Machine-learning estimates, not calculations

Within ML-estimated r2SCAN, substitutional Re on the N sublattice diffusing with a N vacancy in TiN (Fm-3m) (rock-salt) is found to have a migration barrier of 3.74 eV.
Within ML-predicted HSE06, vacancy-mediated As diffusion in SiC (P63mc) (4H, on C's site, paired with a vacancy of C, charge -1) is found to have a migration energy of 3.97 eV.
A N atom occupying a Se site paired with a S_Se substitution in bulk 2H-WSe2 was studied in ML-predicted HSE06, where its equilibrium binding energy at the conduction band's bottom equals 0.04 eV.
The nearest-neighbour configuration of Sb at a site normally held by Al and one Sc atom in place of a host Al atom in zinc-blende AlAs was studied in estimated HSE06, where its binding energy (positive if they attract) (Fermi level at the conduction band's bottom) equals 0.13 eV.
The complex formed by the Hf vacancy and a vanadium interstitial in monoclinic hafnium oxide (P21/c) was studied in ML-HSE (remark: shallow levels aren't counted), where its (+/-) thermodynamic transition level above the valence band edge equals 1.72 eV.
Within estimated HSE06, a missing Sc atom beside As at an O site in bixbyite Sc2O3 is found to have a binding energy (positive if they attract) (between neutral defects) of 6.48 eV.
The H_i defect in the first coordination shell of the Ta_Hf substitutional defect in hafnon, HfSiO4 was studied in ML-estimated HSE06, where its pair binding energy (Ta_Hf(+1) + H_i(+1) → Ta_Hf–H_i(+2)) equals -0.38 eV.
Ga on the Si sublattice as a nearest neighbour of B at a site normally held by Si in silicon was studied in estimated HSE06, where its binding energy (Fermi level at mid-gap) equals -0.45 eV.
Within surrogate HSE06, a copper atom occupying a molybdenum site paired with a H_i interstitial in 2H-MoS2 (P63/mmc) is found to have a binding energy associated with Cu_Mo(-2) + H_i(+1) → Cu_Mo–H_i(-1) of 1.59 eV.
The 1NN complex of a single Sr atom replacing Si with Li occupying one Si site in α-quartz SiO2 was studied in estimated HSE06 (remark: shallow levels aren't counted), where its CBM-referenced depth of ε(-4/-5) equals 2.32 eV.
Within ML-estimated HSE06, the B_Be-B_Be pair in wurtzite BeO (remark: shallow levels aren't counted) is found to have a E(-4/-5) − E_VBM of 9.47 eV.
Within ML-predicted HSE06, a nearest-neighbor pair of interstitial Cr and substitutional C on the O sublattice in HfZrO4 (Pc) (an ordered alloy) is found to have a binding energy of the pair in charge state +2 of 1.77 eV.